Estimates from a network trained on simulations for real and hypothetical materials

Compound; Space group; Method; Estimated bandgap energy [eV]
La8GaCa7O32; P1; ML-HSE06; 1.6
ZrTeSe2; Pmn2_1; ML-HSE06; 0.4
Sr15CoO16; Cm; ML-HSE06+D3; 4.1
AlH24C30NO3; Cc; ML-HSE06; 3.4
AlNbWO7; P2_13; ML-HSE06+D3; 5.4
Cr4In3BiS12; C2/m; ML-HSE06; 1.7
Sr(YbF4)Cl; Pmn2_1; ML-evGW0; 5.9
Cs2Co3Bi3; P6_3/mcm; ML-HSE06; 0.0